Output of a DFT surrogate for possibly hypothetical materials (not calculations).

orthorhombic Sc₂O₂Se in Fddd, orthorhombic / ML-r2SCAN / ε_elec from r2SCAN: 6.2
amorphous Si79B21 oxynitride with 50% N / ML-r2SCAN with HSE06's shift (remark: a learned potential made the glass; this method failed a lab check) / estimated optical band gap (Tauc): 5.0 eV
BrS2Cl in Cmcm, (021) surface / ML-r2SCAN+rVV10 / surface energy σ: 0.1 J m⁻²
PbSn0.5Ti0.5O3/NaSbO3 on Ba0.5Ca0.5Hf0.75Ge0.25O3(001) / an ML model of a dielectric-dependent hybrid + spin-orbit coupling (remark: this method failed a lab check) / valence-band edge of PbSn₀.₅Ti₀.₅O₃ above that of NaSbO₃: 1.4 eV
orthorhombic TlAgHg₂As₂S₆ in I222, orthorhombic / ML-r2SCAN / estimated electronic band gap: 1.6 eV
BaSrLu4F16 in Amm2 / ML-HSE06 / electronic part of the relative permittivity (εel): 2.3
La4YN4 in C2/m / ML-HSE06 / estimated electronic band gap: 0.0 eV
tetragonal zinc tin selenide (Zn₂SnSe₄) in I-42m, tetragonal, neutral selenium vacancy, Se-rich / ML-r2SCAN / defect formation enthalpy ΔHf: 1.9 eV
Re (10-10)/PtTe₂ monolayer junction / ML-r2SCAN+rVV10 / energy per unit area to separate the interface into unrelaxed slabs: 2.5 J m⁻²
hexagonal zirconium iron phosphide (Zr₅Fe₁₉P₁₂) in P-62m, hexagonal, (10-10)-oriented surface / ML-r2SCAN / Ead of H using r²SCAN: -1.1 eV
trigonal europium fluoride (EuF₃) in P-3c1, trigonal / ML-HSE06 / estimated electronic band gap: 4.8 eV
Si₂₃.₄Ca₂₀O₃₆.₂N₂₀.₄ glass / ML-r2SCAN+rVV10 (remark: a learned potential made the glass) / E-modulus: 101 GPa